# Output of a DFT surrogate for materials that may not exist (not simulated directly)

When β-AlGaO3/β-Al1.5In0.5O3 on β-AlIn0.25Ga0.75O3(−201) is calculated with an ML model of a dielectric-dependent hybrid + SOC (remark: this method failed a lab check), the valence-band offset (β-AlGaO3 minus β-Al1.5In0.5O3) is -0.16 eV.

When the Pb0.5Ba0.5TiO3–NaNbO3 heterointerface on a (001) GdScO3 substrate is calculated with an ML model of a dielectric-dependent hybrid + SOC (remark: this method failed a lab check), the valence-band offset (Ba0.5Pb0.5TiO3 minus NaNbO3) is 0.81 eV.

When the β-Ga1.75Al0.25O3–β-Al1.25In0.25Ga0.5O3 heterointerface on a (−201) β-AlIn0.25Ga0.75O3 substrate is calculated with an ML model of a dielectric-dependent hybrid + SOC (remark: this method failed a lab check), the valence-band offset (β-Al0.25Ga1.75O3 minus β-Al1.25In0.25Ga0.5O3) is 0.08 eV.

When the β-Ga2O3–β-In0.5Al1.5O3 heterointerface on a (010) β-Al0.25Ga1.75O3 substrate is calculated with an ML model of a dielectric-dependent hybrid + SOC (remark: this method failed a lab check), the valence-band offset (β-Ga2O3 minus β-Al1.5In0.5O3) is 0.22 eV.

We ran an ML model of a dielectric-dependent hybrid + SOC on the Ca0.5Sr0.5TiO3–PbSn0.75Hf0.25O3 heterointerface on a (001) KTa0.5Sb0.5O3 substrate (remark: this method failed a lab check) and found that its valence-band offset (Sr0.5Ca0.5TiO3 minus PbHf0.25Sn0.75O3) is -0.36 eV.

We ran an ML model of a dielectric-dependent hybrid + SOC on the LaLuO3–BaSn0.25Zr0.75O3 heterointerface on a (001) LaInO3 substrate (remark: this method failed a lab check) and found that its valence-band offset (LaLuO3 minus BaZr0.75Sn0.25O3) is 0.80 eV.

We ran an ML model of a dielectric-dependent hybrid + SOC on β-Al0.75In0.25GaO3/β-Al0.75Ga1.25O3 on β-Al1.25In0.25Ga0.5O3(−201) (remark: this method failed a lab check) and found that its valence-band offset (β-Al0.75In0.25GaO3 minus β-Al0.75Ga1.25O3) is 0.20 eV.

We ran an ML model of a dielectric-dependent hybrid + SOC on the SrSn0.75Zr0.25O3–NaSb0.5Ta0.5O3 heterointerface on a (001) CaTiO3 substrate (remark: this method failed a lab check) and found that its valence-band offset (SrZr0.25Sn0.75O3 minus NaTa0.5Sb0.5O3) is 0.26 eV.

We ran an ML model of a dielectric-dependent hybrid + SOC on the β-Ga1.25Al0.75O3–β-Ga0.75Al1.25O3 heterointerface on a (−201) β-In0.5Ga1.5O3 substrate (remark: this method failed a lab check) and found that its valence-band offset (β-Al0.75Ga1.25O3 minus β-Al1.25Ga0.75O3) is 0.17 eV.

We ran an ML model of a dielectric-dependent hybrid + SOC on the β-Ga2O3–β-In0.5Al0.5GaO3 heterointerface on a (−201) β-Ga2O3 substrate (remark: this method failed a lab check) and found that its valence-band offset (β-Ga2O3 minus β-Al0.5In0.5GaO3) is -0.41 eV.

We ran an ML model of a dielectric-dependent hybrid + SOC on Y0.5Bi0.5ScO3/YIn0.75Lu0.25O3 on Ba0.5Pb0.5TiO3(001) (remark: this method failed a lab check) and found that its valence-band offset (Y0.5Bi0.5ScO3 minus YIn0.75Lu0.25O3) is 0.72 eV.

We ran an ML model of a dielectric-dependent hybrid + SOC on the SrGeO3–Sr0.5Ba0.5ZrO3 heterointerface on a (001) SrHf0.75Ti0.25O3 substrate (remark: this method failed a lab check) and found that its valence-band offset (SrGeO3 minus Ba0.5Sr0.5ZrO3) is 0.62 eV.

When KTa0.75Nb0.25O3/SrSnO3 on PbSnO3(001) is calculated with an ML model of a dielectric-dependent hybrid + SOC (remark: this method failed a lab check), the valence-band offset (KTa0.75Nb0.25O3 minus SrSnO3) is 0.63 eV.

When the LaGaO3–LaAlO3 heterointerface on a (001) SrTiO3 substrate is calculated with an ML model of a dielectric-dependent hybrid + SOC (remark: this method failed a lab check), the valence-band offset (LaGaO3 minus LaAlO3) is -0.11 eV.

When CaHfO3/Ba0.5Sr0.5ZrO3 on GdScO3(001) is calculated with an ML model of a dielectric-dependent hybrid + SOC (remark: this method failed a lab check), the valence-band offset (CaHfO3 minus Ba0.5Sr0.5ZrO3) is 0.08 eV.

We ran an ML model of a dielectric-dependent hybrid + SOC on the Sr0.5Ba0.5ZrO3–SrZrO3 heterointerface on a (001) ScAlO3 substrate (remark: this method failed a lab check) and found that its valence-band offset (Ba0.5Sr0.5ZrO3 minus SrZrO3) is 0.08 eV.